Output of a DFT surrogate for possibly hypothetical materials (not calculations)

We ran ML-r2SCAN+rVV10 on LaInRh<sub>2</sub>Ge<sub>2</sub> (space group P4mm) (remark: probably metallic, and in good metals electrons carry most of the heat) and found that its amorphous limit of the lattice thermal conductivity is 0.675 W m-1 K-1.